Machine-learning estimates, not calculations

Within ML-r²SCAN+rVV10, the cobalt monogermanide (100) [C2/m]/TiGa3(101) [I4/mmm] interface is found to have a work per unit area to separate the interface into two free surfaces of 3.13 J/m2.
Within ML-r²SCAN+rVV10, Pm-3m PrHg(100) on Fm-3m Pt(111) is found to have a work per unit area to separate the interface into two free surfaces of 4.43 J/m2.
the lead titanate (100) [P4mm]/titanium cobalt antimonide (110) [F-43m] interface was studied in ML-r²SCAN+rVV10, where its work per unit area to separate the interface into two free surfaces equals 1.75 J/m2.
Within ML-r²SCAN+rVV10, the NbPd3(001) [I4/mmm]/nickel germanide (001) [Pnma] interface is found to have a work per unit area to separate the interface into two free surfaces of 3.52 J/m2.
Within ML-r²SCAN+rVV10, the yttrium disilicide (10-10) [P6/mmm]/lithium iodide (100) [Fm-3m] interface (remark: this method failed a lab check: work of separation) is found to have a work per unit area to separate the interface into two free surfaces of 0.26 J/m2.
Within ML-r²SCAN+rVV10, the cobalt distannide (100) [I4/mcm]/TbMg(100) [Pm-3m] interface is found to have a work per unit area to separate the interface into two free surfaces of 2.63 J/m2.
Within ML-r²SCAN+rVV10, the trinickel diselenide (01-12) [R32]/titanium diboride (10-11) [P6/mmm] interface is found to have a work per unit area to separate the interface into two free surfaces of 2.01 J/m2.
the nickel(111)–CuAl2-type dinickel boride (101) interface was studied in ML-r²SCAN+rVV10 (remark: this method has passed no lab check, and failed one on pairs that react), where its reversible work per unit area to separate the interface into two free surfaces equals 4.22 J/m2.
Within ML-r²SCAN+rVV10, the tantalum nitride (11-20) [P-62m]/germanium telluride (100) [Fm-3m] interface (remark: this method failed a lab check: work of separation) is found to have a work per unit area to separate the interface into two free surfaces of 0.78 J/m2.
Within ML-r²SCAN+rVV10, the dinickel boride (110) [I4/mcm]/scandium monotelluride (10-13) [P6_3/mmc] interface is found to have a work per unit area to separate the interface into two free surfaces of 3.21 J/m2.
Within ML-r²SCAN+rVV10, Ni(111) on W-ended W2B(001) (CuAl2 structure) (remark: this method has passed no lab check, and failed one on pairs that react) is found to have a reversible work per unit area to separate the interface into two free surfaces of 5.45 J/m2.
the copper(100) [Fm-3m]/TiGa3(112) [I4/mmm] interface was studied in ML-r²SCAN+rVV10, where its work per unit area to separate the interface into two free surfaces equals 2.94 J/m2.
Pm-3m NiAl(110) on Fddd Ag2SeO4(011) was studied in ML-r²SCAN+rVV10 (remark: this method failed a lab check: work of separation), where its work per unit area to separate the interface into two free surfaces equals 1.91 J/m2.
Pm-3m NbIr3(100) on Cmcm TiSi2(001) was studied in ML-r²SCAN+rVV10, where its work per unit area to separate the interface into two free surfaces equals 4.99 J/m2.
the Hf3Si2(100) [P4/mbm]/copper aluminum ditelluride (110) [I-42d] interface was studied in ML-r²SCAN+rVV10 (remark: this method failed a lab check: work of separation), where its work per unit area to separate the interface into two free surfaces equals 1.95 J/m2.
Within ML-r²SCAN+rVV10, the TbHg(110) [Pm-3m]/strontium peroxide (001) [I4/mmm] interface (remark: this method failed a lab check: work of separation) is found to have a work per unit area to separate the interface into two free surfaces of 4.19 J/m2.